Machine-learning estimates, not calculations

ML-predicted HSE06 run on monoclinic HfO2, interstitial N next to interstitial Na (remark: shallow levels aren't counted) finished: position of the +4/+3 level above the VBM = 0.92 eV
ML-predicted HSE06 run on hexagonal La2O3 (P-3m1), one Br atom in place of a host O atom adjacent to substitutional N on the O site (remark: shallow levels aren't counted) finished: energy of the +3/+2 transition above the valence band top = 1.86 eV
ML-HSE06 run on HfSiO4 (I41/amd), complex of an extra, interstitial Fe atom and a N interstitial (remark: shallow levels aren't counted) finished: transition level above valence band (+5/+3) = 0.78 eV
surrogate HSE06 run on cubic diamond (C), one Si atom in place of a host C atom next to the B-on-C substitution (remark: shallow levels aren't counted) finished: position of the +1/0 level above the VBM = 0.29 eV
estimated HSE06 run on wurtzite AlN, one Ga atom in place of a host N atom as a nearest neighbour of a vacant N site (remark: shallow levels aren't counted) finished: -1/-2 thermodynamic level (from VBM) = 4.9 eV
surrogate HSE06 run on zinc-blende ZnS, B substituting for Zn adjacent to substitutional B on the Zn site (remark: shallow levels aren't counted) finished: +2/0 level, VBM-referenced = 2.45 eV
ML-HSE06 run on β-Si3N4 (P63/m), Sc on Si's site next to a vacancy of Si (remark: shallow levels aren't counted) finished: -2/-3 ionization level above the VBM = 2.43 eV
ML-predicted HSE06 run on 4H-SiC (P63mc), Ba on C's site next to interstitial F (remark: shallow levels aren't counted) finished: energy of the +2/+1 transition above the valence band top = 0.55 eV
estimated HSE06 run on α-quartz SiO2, Cd_Si-F_O pair (remark: shallow levels aren't counted) finished: transition level above valence band (0/-1) = 1.68 eV
ML-predicted HSE06 run on rutile GeO2, C on Ge's site next to Ga on Ge's site (remark: shallow levels aren't counted) finished: 0/-1 level, VBM-referenced = 0.77 eV
surrogate HSE06 run on rhombohedral LaAlO3, Fe on the La sublattice in the first coordination shell of the Y-on-La substitution (remark: shallow levels aren't counted) finished: location of ε(+3/+2) above the valence band edge = 0.03 eV
ML-HSE06 run on cubic Sc2O3 (Ia-3), V_Sc vacancy beside a Mo atom occupying a Sc site (remark: shallow levels aren't counted) finished: transition level above valence band (-1/-2) = 3.46 eV
surrogate HSE06 run on bulk hexagonal BN, C on B's site next to interstitial F (remark: shallow levels aren't counted) finished: position of the 0/-1 level above the VBM = 5.13 eV
estimated HSE06 run on bixbyite In2O3, interstitial O beside Ba replacing an In atom (remark: shallow levels aren't counted) finished: +1/0 level, VBM-referenced = 1.14 eV
surrogate HSE06 run on cubic Y2O3, nearest-neighbour pair of the W_Y substitutional defect and the Nb_Y substitutional defect (remark: shallow levels aren't counted) finished: location of ε(+4/+3) above the valence band edge = 2.42 eV
estimated HSE06 run on wurtzite GaN, vacancy of N next to interstitial Co (remark: shallow levels aren't counted) finished: E(+3/+2) − E_VBM = 0.65 eV